{"compound": "Cu₃VO₄", "space_group": "Cm", "system": "oxygen diffusion via vacancies, ion charge: -2, path: the easiest", "method": "ML-r²SCAN on a learned potential's paths", "migration barrier [eV]": 0.62}